Estimates, from a fitted model

# ML-estimated heat conductivity [W/(m K)]; ML-estimated formation enthalpy per atom [eV atom⁻¹]
Sr3Hf2S7 | 1.17 -2.10
Ba8GeO6 (space group Pna21) | 0.71 -2.36
YNiS (yttrium nickel sulfide) | 11.5 -1.37
CaTiSb (calcium titanium antimonide) (space group F-43m) | 3.09 -0.73
RbBaP (rubidium barium phosphide) (space group P42/mmc) | 0.96 -0.83
Sm3Ag2Te (samarium silver telluride) | 7.4 -0.74
tellurium disulfide (TeS2) | 1.79 0.00
Y2Ga3Ag3Te9 (yttrium gallium silver telluride) | 0.66 -0.69